Estimated by a model fitted to DFT

1. cubic HfW2(111) grown on rhombohedral Sb2Te2Se(0001): ML-predicted r2SCAN+rVV10 (remark: this method failed a lab check: work of separation) work of separation 2.7 J/m²